formula & theory & remark & result \\
\hline
AlAs0.25P0.75/Al0.4375Ga0.5625As heterostructure grown on Si0.4375Ge0.5625(001) & ML-HSE06 with spin–orbit coupling & this method failed a lab check & ΔE_c (Al0.4375Ga0.5625As relative to AlAs0.25P0.75) 0.59 eV \\
MgSe/ZnSe heterostructure grown on GaP(110) & ML-HSE06 with spin–orbit coupling & this method failed a lab check & ΔE_c (ZnSe relative to MgSe) 0.09 eV \\
Si0.8125Ge0.0625Sn0.125/Si heterostructure grown on Si0.5Ge0.5(001) & ML-HSE06 with spin–orbit coupling & this method failed a lab check & ΔE_c (Si relative to Si0.8125Ge0.0625Sn0.125) -0.29 eV \\
In0.5625Al0.375Ga0.0625As/AlAs0.125Sb0.875 heterostructure grown on InP(001) & ML-HSE06 with spin–orbit coupling & this method failed a lab check & ΔE_c (AlAs0.125Sb0.875 relative to In0.5625Al0.375Ga0.0625As) 0.56 eV \\
Al0.0625Ga0.9375As0.5Sb0.5/Si on Ge(001) & ML-HSE06 with spin–orbit coupling & this method failed a lab check & ΔE_c (Si relative to Al0.0625Ga0.9375As0.5Sb0.5) -0.82 eV \\
In0.75Al0.125Ga0.125P/Al0.125Ga0.875Sb heterostructure grown on InAs(001) & ML-HSE06 with spin–orbit coupling & this method failed a lab check & ΔE_c (Al0.125Ga0.875Sb relative to In0.75Al0.125Ga0.125P) 0.47 eV \\
GaAs0.5625Sb0.4375/In0.875Ga0.125P heterostructure grown on InP(001) & ML-HSE06 with spin–orbit coupling & this method failed a lab check & ΔE_c (In0.875Ga0.125P relative to GaAs0.5625Sb0.4375) -0.08 eV \\
In0.5Al0.4375Ga0.0625P/GaAs0.5625Sb0.4375 heterostructure grown on GaAs0.875Sb0.125(001) & ML-HSE06 with spin–orbit coupling & this method failed a lab check & ΔE_c (GaAs0.5625Sb0.4375 relative to In0.5Al0.4375Ga0.0625P) -0.05 eV \\